monoclinic C₇H₁₅N₃O₅ (P2₁) by ML-r2SCAN+rVV10 => hole eff. mass 10.7 mₑ
C2H8MgO6P2 (C2/c) by ML-r2SCAN+rVV10 => hole eff. mass 7.6 mₑ